{"compound": "Bi6GeS9I2", "space_group": "No. 164", "method": "ML-r2SCAN+rVV10", "elastic shear modulus [GPa]": 17.6}
{"compound": "Ru(0001) on Ti-ended Ti2AlC(0001) (211 MAX structure)", "method": "ML-r2SCAN+rVV10", "remark": "this method failed a lab check", "separation work [J m-2]": 5.87}
{"compound": "Zr-Ru-Cu compound Zr3RuCu2", "space_group": "No. 164", "method": "ML-r²SCAN", "B_0 [GPa]": 144}
{"compound": "Ba4Sb6O19", "space_group": "No. 197", "system": "interstitial H atom", "method": "ML-HSE06", "remark": "further charges may be stable", "(0/+1) charge transition level above the VBM [eV]": 2.74}
{"compound": "yttrium hafnium phosphide Y2HfP", "space_group": "No. 63", "method": "ML-r²SCAN", "elastic shear modulus [GPa]": 50}
{"compound": "ScSn5Se6", "space_group": "C2/m", "method": "ML-r2SCAN+rVV10", "estimated E_gap [eV]": 0.00}
{"compound": "HfCu2AgCsTe2S2", "space_group": "No. 35", "method": "ML-DD-r2SCANH with spin-orbit coupling", "estimated E_gap [eV]": 2.55}
{"compound": "lutetium borate", "space_group": "No. 144", "system": "(11-20) face, from the bulk band edges", "method": "ML-HSE06", "ionization potential (IP) [eV]": 7.73}
{"compound": "amorphous Ta0.8Nd0.2O2.3/4H-SiC insulator-semiconductor interface", "method": "ML-r2SCAN with hybrid band edges", "remark": "a learned potential made the glass; this method failed a lab check; 4f levels left out", "conduction band discontinuity (Ta0.8Nd0.2O2.3 relative to 4H-SiC) [eV]": 0.36}
{"compound": "monoclinic ZnV2O6(10-1) grown on chalcopyrite-type CuPN2(101)", "method": "ML-r2SCAN+rVV10 with HSE06 band edges", "valence band offset E_v(ZnV2O6) − E_v(CuPN2) [eV]": -1.70}
{"compound": "rhombohedral Ga2O3(01-12) grown on tetragonal Bi2O2Se(103)", "method": "ML-r2SCAN+rVV10 with HSE06 band edges", "valence band offset E_v(Ga2O3) − E_v(Bi2O2Se) [eV]": -2.18}
{"compound": "amorphous Zr92Ti8 oxynitride with 15% N", "method": "ML-r2SCAN+rVV10", "remark": "a learned potential made the glass", "ρ [g/cc]": 5.44}
{"compound": "Be2InAsTe2", "space_group": "Cmc21", "system": "Te on Be's site", "method": "ML-HSE06", "remark": "further charges may be stable", "(0/+1) charge transition level above the VBM [eV]": 0.59}
{"compound": "barium manganese plutonium oxide Ba2MnPuO6", "space_group": "No. 225", "method": "ML-r2SCAN+U", "B_0 [GPa]": 138}
{"compound": "Ca2N on Ge(111)", "method": "ML-r²SCAN", "γ_int [J m-2]": -0.14}
{"compound": "interface between Al3Zr and amorphous SiO2", "method": "ML-r²SCAN", "remark": "a learned potential made the glass", "unrelaxed W_sep [J m-2]": 0.79}
{"compound": "CdBaGe2N4", "space_group": "No. 7", "method": "ML-r²SCAN", "r2SCAN-calculated ε_inf": 5.76}
{"compound": "body-centered tetragonal In(110)/rhombohedral MoS2(0001)", "method": "ML-r2SCAN+rVV10 with HSE06 band edges", "remark": "this method failed a lab check", "n-type barrier height [eV]": 0.39}
{"compound": "Ag2SeCl6", "space_group": "No. 148", "system": "neutral vacancy on the Cl sublattice, at the Cl-rich extreme", "method": "ML-r2SCAN+rVV10", "E_form [eV]": 1.83}
{"compound": "Ti-Rh-Au compound Ti3Rh2Au2", "space_group": "No. 139", "system": "(001) face", "method": "ML-r²SCAN", "S adsorption energy (r2SCAN) [eV]": -0.46}
{"compound": "NaCa2ReN4", "space_group": "Pmn21", "method": "ML-r²SCAN", "effective mass (holes) [m_e]": 6.0}
{"compound": "magnesium tin arsenide MgSnAs2", "space_group": "No. 122", "system": "substitutional Mo on the As site", "method": "ML-r2SCAN+rVV10 with HSE06 band edges", "remark": "further charges may be stable", "acceptor ionization energy (−1/0) [eV]": 0.91}
{"compound": "Ca-La-Mg compound Ca3LaMg4", "space_group": "No. 123", "method": "ML-r²SCAN", "unscreened plasma frequency [eV]": 3.54}
{"compound": "lanthanum scandium nitride La3ScN4", "space_group": "No. 65", "method": "ML-r²SCAN", "B_0 [GPa]": 137}
{"compound": "magnesium beryllium sulfide Mg3BeS4", "space_group": "No. 121", "system": "interstitial S (S_{i}) diffusion, path: the easiest", "method": "ML-HSE06 on a learned potential's paths", "diffusion barrier [eV]": 0.52}
{"compound": "amorphous 50.8HfO2-36.2SiO2-13Al2O3 (mol%)", "method": "ML-r2SCAN+rVV10", "remark": "a learned potential made the glass", "per-atom formation energy [eV atom⁻¹]": -3.34}
{"compound": "P2S3", "space_group": "C2/m", "system": "(201) surface, from the bulk band edges", "method": "ML-r2SCAN+rVV10", "ionization potential (IP) [eV]": 5.62}
{"compound": "KBO2", "space_group": "R-3c", "method": "ML-r²SCAN", "elastic shear modulus [GPa]": 14.1}
{"compound": "cesium indium fluoride CsIn3F10", "space_group": "No. 51", "method": "ML-r2SCAN+rVV10", "effective mass of electrons [m_e]": 0.54}
{"compound": "Hf3Y4Ge6O23", "space_group": "No. 162", "system": "interstitial Ge (Ge_{i}) diffusion, ion charge: 1, path: the easiest", "method": "ML-r2SCAN on a learned potential's paths", "diffusion barrier [eV]": 1.31}
{"compound": "interface between CrSc and amorphous ZrO2", "method": "ML-r²SCAN", "remark": "a learned potential made the glass; this method failed a lab check", "effective gate work function φ_m,eff [eV]": 3.59}
{"compound": "barium bismuth indium sulfide Ba2BiInS4", "space_group": "No. 12", "method": "ML-r²SCAN", "remark": "without LO-TO splitting", "highest optical phonon frequency at Γ [1/cm]": 259}